# Machine-learning estimates for possibly hypothetical materials (not calculations)

Q: What does ML-r²SCAN give for Ga₄Cu₃RhBa₂ in P4̄m2, no. 115?
A: The formation energy with spin-orbit coupling is -0.34 eV/atom.

Q: What does ML-r2SCAN+U give for Cu₆Fe₄CrHf₂O₂₀ in C2/m, no. 12?
A: The formation energy with spin-orbit coupling is -1.67 eV/atom.